Estimates, from a fitted model

For each compound: ML-estimated bandgap [eV]; ML-estimated Debye temperature [K]; ML-estimated volume per atom V₀ [Å³]; ML-estimated highest phonon frequency [cm^-1]
lithium europium sulfide LiEuS2 = 1.80, 280, 21, 310
potassium sodium hydride K0.2Na0.8H = 4.93, 440, 15.9, 666
europium barium magnesium antimonide EuBa0.1Mg1.9Sb2 = 0.80, 240, 30, 240
CsCd0.53Te0.47I3 = 1.73, 110, 44, 163
monoclinic Zn0.85Hg0.15PS3 (C2/m, monoclinic) = 3.06, 240, 21, 591
cubic lithium thallium gallium bromide LiTl2GaBr6 (Fm-3m, cubic) = 3.18, 120, 31, 288
cadmium mercury oxide Cd0.66Hg0.34O = 2.11, 200, 14.6, 625
indium gallium arsenide In0.89Ga0.11As = 0.49, 250, 27, 238